Estimates, from a fitted model

# ML-estimated static dielectric constant; ML-estimated formation enthalpy [eV/at.]; ML-estimated band gap [electron volts]
NbPrSr2O6, 33 -3.33 3.8
AuRb3Br6, 7.9 -1.28 1.6
Zn1.69Co1.28As0.6V1.4O8, 11 -1.90 2.1
Ba1.9Sr0.1Ce0.018DyNbO6.04, 41 -3.42 3.8
Ba2PrNb0.92Ti0.08O6 (C2/m, No. 12), 46 -3.34 3.7
GaLuSi2O7, 8 -3.15 6.8
silver hydride, 17 0.19 2.0
DySbO4, 14 -2.69 4.2
Nb2O8ZnZr, 26 -2.94 4.0
DySrCdO3Cl, 16 -2.85 3.9
K0.46RbLi0.54S, 9 -1.35 3.4
As0.96P0.04, 20 0.01 0.71
Zn0.09Cd0.91As2, 17 -0.09 1.0
GaTiTaO6, 36 -2.88 3.5
La1.95Sr0.05CuO4, 22 -2.96 2.0
Mg0.86Fe0.14O, 10 -2.84 3.7